Within ML-r2SCAN+rVV10, amorphous tin silicon phosphorus oxide (Si/(Sn+Si+P) = 0.38, P/(Sn+Si+P) = 0.22) (remark: a learned potential made the glass) is found to have a mean number of nearest neighbours around a cation of 4.6.

amorphous Al67Ti18Ta15 oxide was studied in ML-r2SCAN+rVV10 (remark: a learned potential made the glass), where its mean number of nearest neighbours around a cation equals 5.0.

amorphous boron silicon sodium oxide (Si/(B+Si+Na) = 0.27, Na/(B+Si+Na) = 0.18) was studied in ML-r2SCAN+rVV10 (remark: a learned potential made the glass), where its mean number of nearest neighbours around a cation equals 3.8.

Within ML-r2SCAN+rVV10, amorphous Si79Mg15Zr6 oxide (remark: a learned potential made the glass) is found to have a mean number of nearest neighbours around a cation of 4.2.